Surrogate-model predictions

ML-r2SCAN+rVV10 gives NiGe(101) (Pnma) on Rb2P3(111) (Fmmm) (remark: this method failed a lab check: work of separation) a work of separation of 1.26 J/m². ML-r2SCAN+rVV10 predicts that PbS(100) (Fm-3m) on MgGeAs2(110) (I-42d) has a work of separation of 0.66 J/m². ML-r2SCAN+rVV10 predicts that Nb6C5(021) (C2/m) on Hf(0001) (P6_3/mmc) has a work of separation of 4.69 J/m². ML-r2SCAN+rVV10 predicts that Fm-3m SrF2(110) on P-43m Cu3NbSe4(110) has a work of separation of 0.52 J/m². ML-r2SCAN+rVV10 predicts that NiAl(110) on MgF2(101) (rutile structure) (remark: this method failed a lab check: a work of adhesion's change between two substrates) has a work of separation of 0.52 J/m². ML-r2SCAN+rVV10 gives NbPd3(101) (I4/mmm) on BAsO4(100) (I-4) (remark: this method failed a lab check: work of separation) a work of separation of 3.13 J/m². ML-r2SCAN+rVV10 gives NaI(110) (Fm-3m) on InNbO4(110) (P2/c) a work of separation of 0.56 J/m². ML-r2SCAN+rVV10 predicts that I4/mcm Mo5Si3(110) on I4/mmm In(110) has a work of separation of 2.39 J/m².